Predictions of a model fitted to DFT.

ML-HSE06, on the structure from r²SCAN+rVV10 run on triclinic KH2S3 [P1] finished: optical dielectric constant ε∞ calculated with HSE06 = 3.2
ML-r²SCAN run on monoclinic Si2SeS3 [Cm] finished: r2SCAN high-frequency relative permittivity = 4.0
ML-r²SCAN run on K5InMo4O16 [C2/c] finished: r2SCAN high-frequency relative permittivity = 2.9
ML-r²SCAN run on orthorhombic Sr3PbO4 [Pmn2_1] finished: electronic dielectric constant = 4.2